Estimated by a model fitted to DFT

{"compound": "gallium nitride (GaN)", "system": "Y–Be defect pair (Y_Ga–Be_Ga)", "method": "estimated HSE06", "remark": "shallow levels aren't counted", "(0/-) charge transition level above the VBM [eV]": 0.57}
{"compound": "4H-silicon carbide", "system": "Mn–Re defect pair (Mn_i–Re_C)", "method": "ML-predicted HSE06", "remark": "shallow levels aren't counted", "(3+/2+) charge transition level above the VBM [eV]": 0.91}
{"compound": "cubic Sc2O3", "space_group": "Ia-3", "system": "Be on Sc's site next to interstitial Cl", "method": "surrogate HSE06", "remark": "shallow levels aren't counted", "(0/-) charge transition level above the VBM [eV]": 3.4}
{"compound": "bixbyite indium oxide", "system": "N–Cl defect pair (N_O–Cl_O)", "method": "ML-predicted HSE06", "remark": "shallow levels aren't counted", "(4+/3+) charge transition level above the VBM [eV]": 0.82}
{"compound": "silicon (Si)", "system": "O–Cr defect pair (O_i–Cr_i)", "method": "estimated HSE06", "remark": "shallow levels aren't counted", "(+/0) charge transition level above the VBM [eV]": 1.13}
{"compound": "β-gallium oxide", "space_group": "C2/m", "system": "Se–I defect pair (Se_O–I_O)", "method": "ML-predicted HSE06", "remark": "shallow levels aren't counted", "(5+/3+) charge transition level above the VBM [eV]": 0.4}
{"compound": "tungstenite (tungsten disulfide)", "space_group": "P63/mmc", "system": "Si–Mg defect pair (Si_W–Mg_W)", "method": "ML-estimated HSE06", "remark": "shallow levels aren't counted", "(0/-) charge transition level above the VBM [eV]": 0.36}
{"compound": "rutile tin dioxide", "space_group": "P42/mnm", "system": "Cr–vacancy defect pair (Cr_i–V_Sn)", "method": "ML-predicted HSE06", "remark": "shallow levels aren't counted", "(+/0) charge transition level above the VBM [eV]": 1.4}